Approximate values from a learned model for materials that may not exist (not first-principles results)

When amorphous Sn65Ti35 oxide is calculated with ML-r2SCAN+rVV10 (remark: a learned potential made the glass), the density (d) is 5.74 g/cm³.
We ran ML-r2SCAN meta-GGA on a neutral Ba vacancy (V_Ba) in Al₂₀Cr₂Ba [Fd3̄m, no. 227] (Ba-rich chemical potentials) and found that its formation enthalpy is 2.03 eV.
When AlCo₃Sc₂ [R3̄m, no. 166] is calculated with ML-r2SCAN meta-GGA, the bulk modulus B is 123 GPa.
We ran ML-r2SCAN meta-GGA on the (110) surface plane of MoZnO₄ [C2/m, no. 12] and found that its E_vac − E_VBM is 7.26 eV.
When Sb₂O₅Se [Aem2, no. 39] is calculated with ML-r2SCAN+rVV10, the predicted electronic band gap is 2.94 eV.
We ran ML-r2SCAN+rVV10 on amorphous 56.2Ta₂O₅–32.8HfO₂–10.9ZrO₂ (mol%) (remark: a learned potential made the glass) and found that its formation energy per atom is -3.20 eV/atom.
When ThPd₂O₄ [C2/m, no. 12] is calculated with ML-HSE06 hybrid DFT, the predicted electronic band gap is 1.72 eV.
When TiZr₈ScN₁₂ [C2/m, no. 12] is calculated with ML-DFT-LDA, the bulk modulus B is 239 GPa.